MgBi2Si4O12 in C2, at 300 K
functional: ML-r2SCAN+U
frequency below which heat is carried (50%): 47.2 cm-1